Estimated by a model fitted to DFT

Task: estimate the ML-predicted HSE06 result for the F_O substitutional defect and substitutional Cu on the Hf site on neighbouring sites in monoclinic HfO2.
Answer: binding energy associated with Cu_Hf(-1) + F_O(+1) → Cu_Hf–F_O(0) 0.82 eV

Task: estimate the ML-predicted HSE06 result for the In_Al-La_Al pair in α-Al2O3 (remark: shallow levels aren't counted).
Answer: transition level above valence band (0/-2) 7.54 eV